# A fitted model's guesses for real and hypothetical materials

Q: What does ML-r2SCAN give for the (001) facet of Mg₂ZrO₄ (space group P4₁22, No. 91)?
A: The ionization energy is 6.0 eV.

Task: estimate the ML-r2SCAN result for the (011) surface of Al2SnO5 (space group Cmcm).
Answer: ionization energy 7.1 eV

Task: estimate the ML-r2SCAN result for the (001) facet of β-BaZn₂P₂.
Answer: ionization energy 1.6 eV

Q: What does ML-r2SCAN give for the (010) facet of CsNaCuP (space group Pmmn, No. 59)?
A: The ionization energy is 1.3 eV.